Estimated by a model fitted to DFT

surrogate r2SCAN+rVV10 run on ZrS (001) (P4/nmm)/RbBr (100) (Fm-3m) interface (remark: this method failed a lab check: work of separation) finished: work of separation = 0.3 J/m²
surrogate r2SCAN+rVV10 run on YZn (111) (Pm-3m)/FeGa3 (111) (P42/mnm) interface (remark: this method failed a lab check: work of separation) finished: work of separation = 2.7 J/m²
surrogate r2SCAN+rVV10 run on W5Si3 (100) (I4/mcm)/RuSb2 (101) (Pnnm) interface (remark: this method failed a lab check: work of separation) finished: work of separation = 2.5 J/m²
surrogate r2SCAN+rVV10 run on BaBiO3 (010) (C2/m)/PtAs2 (110) (Pa-3) interface finished: work of separation = 1.5 J/m²